Properties predicted by machine learning for known or invented materials (not first-principles results).

ML-r2SCAN meta-GGA predicts that iron-zirconium-phosphorus glass (78 at.% Fe, 19 at.% Zr and 3 at.% P) (remark: a learned potential made the glass) has a formation energy of 0.01 eV/atom.
ML-r²SCAN+rVV10 predicts that amorphous Ge$_{17.6}$B$_{10.6}$Si$_{8.4}$O$_{54.5}$N$_{8.9}$ (remark: a learned potential made the glass) has a formation energy of -1.98 eV/atom.
ML-r²SCAN+rVV10 gives amorphous Si$_{19.8}$B$_{19}$O$_{47.1}$N$_{14.1}$ (remark: a learned potential made the glass) a formation energy of -2.28 eV/atom.
ML-r²SCAN+rVV10 predicts that amorphous Ge-Al-Zn-O (cation ratio Ge:Al:Zn = 39:38:23) (remark: a learned potential made the glass) has a formation energy of -2.25 eV/atom.
ML-r²SCAN+rVV10 predicts that amorphous aluminum-boron (57 at.% Al and 43 at.% B, 2.301 g/cc) (remark: a learned potential made the glass) has a formation energy of 0.18 eV/atom.
ML-r²SCAN+rVV10 gives amorphous germanium-tellurium-selenium (25 at.% Ge, 36 at.% Te and 39 at.% Se) (remark: a learned potential made the glass) a formation energy of -0.07 eV/atom.
ML-r2SCAN meta-GGA gives amorphous Fe63W22B15 (remark: a learned potential made the glass) a formation energy of 0.18 eV/atom.
ML-r²SCAN+rVV10 predicts that amorphous Si45Sb10Ge9Te36 (remark: a learned potential made the glass) has a formation energy of 0.10 eV/atom.
ML-r²SCAN+rVV10 gives amorphous Ta-Si-O (cation ratio Ta:Si = 63:37) (remark: a learned potential made the glass) a formation energy of -3.00 eV/atom.
ML-r2SCAN meta-GGA gives amorphous yttrium-cobalt-zirconium-nitrogen (68 at.% Y, 14 at.% Co, 3 at.% Zr and 15 at.% N) (remark: a learned potential made the glass) a formation energy of -0.38 eV/atom.
ML-r²SCAN+rVV10 gives amorphous Zn47S36Si17 oxide (remark: a learned potential made the glass) a formation energy of -2.05 eV/atom.
ML-r²SCAN+rVV10 gives amorphous iron-tantalum-sulfur (42 at.% Fe, 18 at.% Ta and 40 at.% S) (remark: a learned potential made the glass) a formation energy of -0.41 eV/atom.